According to ML-HSE, monoclinic La₄Mg₃Zn₄O₁₃ (Pc, #7) (remark: without LO-TO splitting) has a maximum zone-center phonon frequency (no LO-TO splitting) of 653 1/cm.
At the ML-r²SCAN level, C12H18N4O2 (C2/c) (remark: without LO-TO splitting) shows a maximum zone-center phonon frequency (no LO-TO splitting) of 3234 1/cm.
According to ML-r²SCAN, HoMgZnIn2Au (P-1) (remark: without LO-TO splitting) has a maximum zone-center phonon frequency (no LO-TO splitting) of 222 1/cm.
According to ML-r²SCAN, rhombohedral MgAlF₆ (R3̄, #148) (remark: without LO-TO splitting) has a maximum zone-center phonon frequency (no LO-TO splitting) of 611 1/cm.
At the ML-r²SCAN level, triclinic K₄ScVC₄O₁₂ (P1̄, #2) (remark: without LO-TO splitting) shows a maximum zone-center phonon frequency (no LO-TO splitting) of 1527 1/cm.
At the ML-r²SCAN level, hexagonal V₂WC₃ (P6₃/mmc, #194) (remark: without LO-TO splitting) shows a maximum zone-center phonon frequency (no LO-TO splitting) of 759 1/cm.
At the ML-r²SCAN level, Na5Y4Ge4O16F (I-4) (remark: without LO-TO splitting) shows a maximum zone-center phonon frequency (no LO-TO splitting) of 812 1/cm.
At the ML-r²SCAN level, rhombohedral CsNO₃ (R3m, #160) (remark: without LO-TO splitting) shows a maximum zone-center phonon frequency (no LO-TO splitting) of 1337 1/cm.
At the ML-r2SCAN+U level, monoclinic Mn₃OF₈ (Cc, #9) (remark: without LO-TO splitting) shows a maximum zone-center phonon frequency (no LO-TO splitting) of 768 1/cm.
At the ML-r²SCAN level, monoclinic TaSiN₃ (C2/m, #12) (remark: without LO-TO splitting) shows a maximum zone-center phonon frequency (no LO-TO splitting) of 1026 1/cm.
According to ML-r²SCAN, monoclinic SrMg₂₉PbO₃₁ (Cm, #8) (remark: without LO-TO splitting) has a maximum zone-center phonon frequency (no LO-TO splitting) of 665 1/cm.
At the ML-r²SCAN level, orthorhombic Pb₅SnTi₄O₁₅ (Cmm2, #35) (remark: without LO-TO splitting) shows a maximum zone-center phonon frequency (no LO-TO splitting) of 788 1/cm.
At the ML-r²SCAN level, trigonal Hg₄Ta₂O₉ (P3̄c1, #165) (remark: without LO-TO splitting) shows a maximum zone-center phonon frequency (no LO-TO splitting) of 760 1/cm.
According to ML-r²SCAN, hexagonal Cu₂ZnFeSe₂S₂ (P6₃/m, #176) (remark: without LO-TO splitting) has a maximum zone-center phonon frequency (no LO-TO splitting) of 328 1/cm.
According to ML-r²SCAN, tetragonal Sc₅BiSe₄ (P4/nmm, #129) (remark: without LO-TO splitting) has a maximum zone-center phonon frequency (no LO-TO splitting) of 263 1/cm.
According to ML-r2SCAN+rVV10, triclinic C₁₀H₁₂CdN₄O₄ (P1̄, #2) (remark: without LO-TO splitting) has a maximum zone-center phonon frequency (no LO-TO splitting) of 3346 1/cm.
At the ML-r²SCAN level, triclinic YV₃Ir₉Rh₃ (P1, #1) (remark: without LO-TO splitting) shows a maximum zone-center phonon frequency (no LO-TO splitting) of 291 1/cm.
According to ML-r2SCAN+U, orthorhombic NaMnF₆ (Pnma, #62) (remark: without LO-TO splitting) has a maximum zone-center phonon frequency (no LO-TO splitting) of 709 1/cm.
According to ML-r²SCAN, tetragonal Ca₂HfTe₂Se₂ (I4/mmm, #139) (remark: without LO-TO splitting) has a maximum zone-center phonon frequency (no LO-TO splitting) of 239 1/cm.
According to ML-r2SCAN+U, LiNiRhO4 (R-3m) (remark: without LO-TO splitting) has a maximum zone-center phonon frequency (no LO-TO splitting) of 625 1/cm.
According to ML-r²SCAN, trigonal Ag₂Se (P3̄m1, #164) (remark: without LO-TO splitting) has a maximum zone-center phonon frequency (no LO-TO splitting) of 151 1/cm.
At the ML-r²SCAN level, cubic Sr₂BiInO₆ (Pn3̄, #201) (remark: without LO-TO splitting) shows a maximum zone-center phonon frequency (no LO-TO splitting) of 670 1/cm.
According to ML-r²SCAN, tetragonal La₂VO₄(PO₄) (I4̄m2, #119) (remark: without LO-TO splitting) has a maximum zone-center phonon frequency (no LO-TO splitting) of 1009 1/cm.
According to ML-r²SCAN, Y7HfSi8O28 (P1) (remark: without LO-TO splitting) has a maximum zone-center phonon frequency (no LO-TO splitting) of 1073 1/cm.
According to ML-r2SCAN+U, monoclinic KUBr₂Cl₂ (Cm, #8) (remark: without LO-TO splitting) has a maximum zone-center phonon frequency (no LO-TO splitting) of 218 1/cm.
According to ML-r2SCAN+U, K2FeScSi4O12 (C2) (remark: without LO-TO splitting) has a maximum zone-center phonon frequency (no LO-TO splitting) of 1097 1/cm.
According to ML-r2SCAN+rVV10, orthorhombic KLiZn₃S₄ (Pnma, #62) (remark: without LO-TO splitting) has a maximum zone-center phonon frequency (no LO-TO splitting) of 437 1/cm.
According to ML-r²SCAN, tetragonal Ba₃Sc₆Ge₇B₉ (P4₂/mmc, #131) (remark: without LO-TO splitting) has a maximum zone-center phonon frequency (no LO-TO splitting) of 870 1/cm.
According to ML-r²SCAN, tetragonal Ca₂BGa₈ (P4/mmm, #123) (remark: without LO-TO splitting) has a maximum zone-center phonon frequency (no LO-TO splitting) of 467 1/cm.
At the ML-HSE level, TiGeO4 (I41/amd) (remark: without LO-TO splitting) shows a maximum zone-center phonon frequency (no LO-TO splitting) of 906 1/cm.
According to ML-r²SCAN, orthorhombic Zr₇Co₂Se₂ (Imm2, #44) (remark: without LO-TO splitting) has a maximum zone-center phonon frequency (no LO-TO splitting) of 258 1/cm.
At the ML-HSEsol level, triclinic Li₄Ga₂Ti₅Nb₄O₂₅ (P1, #1) (remark: without LO-TO splitting) shows a maximum zone-center phonon frequency (no LO-TO splitting) of 952 1/cm.